Estimates from a network trained on simulations for real and hypothetical materials:

Bi4OSe5 (space group P4/n, tetragonal) was studied in ML-HSEsol, where its calculated density equals 7.9 g/cm³. Within ML-r²SCAN, Ru3Zn (space group Pm-3m) is found to have a calculated density of 11 g/cm³.